Rough figures, taken from calculations and perturbed at random

{"compound": "wurtzite GaN", "space_group": "P63mc", "system": "B on Ga's site next to Cd on Ga's site", "method": "approximate HSE", "(0/+) thermodynamic transition level above the valence band edge [eV]": -0.19}
{"compound": "ferroelectric orthorhombic hafnium dioxide", "system": "tantalum–nitrogen complex (TaHf–NO)", "method": "approximate HSE", "remark": "some electrons of N_O–Ta_Hf(-3) may be the host's own; some electrons of N_O–Ta_Hf(-4) may be the host's own", "(4−/3−) thermodynamic transition level above the valence band edge [eV]": 5.6}
{"compound": "HfZrO4", "space_group": "Pc", "system": "Ta on Hf's site next to interstitial H, an ordered alloy", "method": "approximate HSE", "(0/2+) thermodynamic transition level above the valence band edge [eV]": 4.11}
{"compound": "c-indium sesquioxide", "system": "zirconium–nitrogen complex (ZrIn–NO)", "method": "approximate HSE", "Eb (energy released on pairing) for neutral pair from neutral constituents [eV]": 1.11}
{"compound": "MoS₂ (molybdenum(IV) sulfide)", "space_group": "P6₃/mmc, No. 194", "system": "titanium interstitial migration, bulk 2H, charge state +2, unpaired electrons: 2", "method": "approximate r²SCAN", "remark": "r2SCAN's barrier changed by -0.16 eV from the smaller supercell to the larger, so it may not be converged in the cell's size", "migration energy for two-dimensional diffusion in the (0 0 1) plane [eV]": 1.47}
{"compound": "beta-silicon nitride", "space_group": "P6₃/m, No. 176", "system": "vacancy–hafnium complex (VSi–HfSi)", "method": "approximate HSE", "remark": "the host may rearrange around Hf_Si–v_Si(-2); Hf_Si–v_Si(-4) may not be converged; Hf_Si–v_Si can rearrange into a lower defect", "(4−/2−) thermodynamic transition level above the valence band edge [eV]": 2.76}
{"compound": "diamond cubic Si", "space_group": "Fd-3m", "system": "C on Si's site next to N on Si's site", "method": "approximate HSE", "Eb (energy released on pairing) for Fermi level at the conduction band minimum [eV]": 0.7}
{"compound": "cubic yttrium(III) oxide", "system": "nitrogen–hafnium complex (NO–HfY)", "method": "approximate HSE", "Eb (energy released on pairing) for Fermi level in the middle of the gap [eV]": 0.53}
{"compound": "BAs (boron arsenide)", "space_group": "F4̄3m, No. 216", "system": "carbon interstitial migration, zinc-blende, charge state -2", "method": "approximate r²SCAN", "migration barrier at least along [0 0 1] [eV]": 1.43}
{"compound": "4H-silicon carbide", "space_group": "P6₃mc, No. 186", "system": "boron–boron complex (BSi–BC)", "method": "approximate HSE", "(2−/−) thermodynamic transition level above the valence band edge [eV]": 2.11}
{"compound": "α-quartz GeO2", "space_group": "P3121", "system": "P on Ge's site next to Si on Ge's site", "method": "approximate HSE", "Eb (energy released on pairing) for Fermi level at the host's own trapped hole's level [eV]": 0.23}
{"compound": "theta-aluminium oxide", "system": "oxygen divacancy (VO–VO)", "method": "approximate HSE", "Eb (energy released on pairing) for neutral pair from neutral constituents [eV]": -0.14}